Q: What does ML-r²SCAN give for Ag3Sb on Si(001), with segregated Sb?
A: The specific interfacial energy is 0.7 J/m².